Estimates from a network trained on simulations for known or invented materials (not first-principles results)

We ran ML-r2SCAN shifted to the HSE06 gap on CeUPa2NiTeO9 (space group P21) and found that its estimated absorption onset energy minus bandgap is 0.030 eV.